According to ML-r2SCAN, Pd8Sb (space group I4/mmm) has a compression modulus of 177 GPa.
At the ML-r²SCAN+rVV10 level, SnBi6P2Pd3 (space group No. 225) shows an estimated band gap of 0.00 eV.